Learned estimates of DFT results

[ML-r2SCAN+rVV10] BiLi7Lu6Te11 in Ama2, orthorhombic: electron band mass = 0.42 m_0
[ML-r²SCAN] Ca2RhSi4Zn3 in P-4m2, tetragonal: formation energy per atom = -0.42 eV per atom